A fitted model's guesses for known or invented materials (not first-principles results):

Calculations on LaTaCuSi (Pmmm, No. 47) with ML-r2SCAN meta-GGA yield an E_f of -0.32 eV per atom.
With ML-r2SCAN meta-GGA, we obtain for Cs2W(ClO3)6 (R-3, No. 148) an E_f of -0.58 eV per atom.
Calculations on BaIr2Zn3 (Cmcm) with ML-r2SCAN meta-GGA yield an E_f of -0.35 eV per atom.
With ML-r2SCAN meta-GGA, we obtain for Y4Zr4Al16Fe6Co5 (P-3m1, No. 164) an E_f of -0.43 eV per atom.
Calculations on CuAlCrO4 (P41, No. 76) with ML-r²SCAN+U yield an E_f of -2.29 eV per atom.
Calculations on MnTiTe (Pnma, No. 62) with ML-r2SCAN meta-GGA yield an E_f of -0.41 eV per atom.
With ML-r²SCAN+rVV10, we obtain for CaSbO2Cl (P21/m) an E_f of -2.31 eV per atom.
With ML-r2SCAN meta-GGA, we obtain for Cs4MgAs4WO18 (Fmmm, No. 69) an E_f of -1.76 eV per atom.